Surrogate-model predictions

ML-estimated HSE06 predicts that a single Ca atom replacing Hf as a nearest neighbour of Ca occupying one Hf site in baddeleyite-type HfO2 has a binding energy evaluated at the host's own trapped hole's level of 0.81 eV.